Estimates for ideal, clean interfaces

With ML-estimated r²SCAN+rVV10, we obtain for a LaMg₃(100)/HfMo₂(100) junction an ideal work of separation of 3.5 J m⁻². With ML-estimated r²SCAN+rVV10, we obtain for a TiAl₃(001)/LaRu₂(100) junction an ideal work of separation of 3.9 J m⁻².